| Compound | Space group | System | Functional | Defect formation enthalpy ΔH_f [eV] |
|---|---|---|---|---|
| gold nickel sulfide (AuNi4S8) | No. 87 | neutral Va_{S}, under sulfur-rich conditions | ML-r2SCAN | 1.21 |
| barium tin niobium oxide (BaSnNb2O8) | No. 12 | neutral Va_{Ba}, under barium-rich conditions | ML-r²SCAN+rVV10 | 11.91 |
| strontium gallium germanide (Sr10GaGe5) | No. 97 | neutral Va_{Ga}, under gallium-rich conditions | ML-r2SCAN | 0.96 |
| magnesium hafnium nitride (Mg4HfN4) | No. 17 | neutral Va_{N}, under nitrogen-rich conditions | ML-r2SCAN | 3.57 |
| scandium aluminum nitride (Sc4AlN5) | No. 4 | neutral Va_{N}, under nitrogen-rich conditions | ML-r2SCAN | 3.09 |
| HgCd3TeSe3 | No. 160 | neutral Va_{Se}, under selenium-rich conditions | ML-r²SCAN+rVV10 | 2.03 |
| In2C | P-1 | neutral C vacancy, C-rich | ML-r2SCAN | 2.05 |
| intermetallic Fe3Au2 | No. 139 | neutral Va_{Fe}, under iron-rich conditions | ML-r2SCAN | 0.99 |
| barium copper silicide (Ba2Cu2Si) | No. 166 | neutral Va_{Cu}, under copper-rich conditions | ML-r2SCAN | 0.58 |
| Ag7Te2Br3 | No. 36 | neutral Va_{Br}, under bromine-rich conditions | ML-r²SCAN+rVV10 | 2.06 |
| Lu2SbTe2Se | No. 174 | neutral Va_{Te}, under tellurium-rich conditions | ML-r²SCAN+D4 | 2.23 |
| indium titanium sulfide (InTi3S6) | No. 163 | neutral Va_{Ti}, under titanium-rich conditions | ML-r2SCAN | 4.24 |
| Fe3NiP2 | Pmm2 | neutral Fe vacancy, Fe-rich | ML-r2SCAN | 0.45 |
| rubidium cerium copper selenide (RbCeCuSe3) | No. 63 | neutral Va_{Ce}, under cerium-rich conditions | ML-r²SCAN+rVV10 | 8.12 |
| Ge-fresnoite (Ba2TiGe2O8) | No. 100 | neutral Va_{O}, under oxygen-rich conditions | ML-r2SCAN | 3.15 |
| strontium samarium rhodium oxide (Sr3SmRhO6) | No. 11 | neutral Va_{Sr}, under strontium-rich conditions | ML-r2SCAN | 6.05 |
| intermetallic TiMnPd6 | No. 123 | neutral Va_{Ti}, under titanium-rich conditions | ML-r2SCAN | 3.86 |
| Sr3Ti2O7 | I4/mmm | neutral O vacancy, O-rich | ML-r2SCAN | 5.02 |
| Hf2Ni12N7 | P-6 | neutral Ni vacancy, Ni-rich | ML-r2SCAN | 0.24 |
| CaCuZnMnSe4 | No. 160 | neutral Va_{Cu}, under copper-rich conditions | ML-r²SCAN+rVV10 | 0.70 |
| indium tin oxide (In2Sn2O7) | No. 227 | neutral Va_{O}, under oxygen-rich conditions | ML-r2SCAN | 3.26 |
| calcium gallium arsenide (Ca3GaAs3) | No. 64 | neutral Va_{As}, under arsenic-rich conditions | ML-r²SCAN+rVV10 | 2.84 |
| strontium molybdenum oxide (SrMo2O5) | No. 123 | neutral Va_{Sr}, under strontium-rich conditions | ML-r2SCAN | 4.83 |
| CrMnAsF | P2/m | neutral Cr vacancy, Cr-rich | ML-r²SCAN+rVV10 | 0.78 |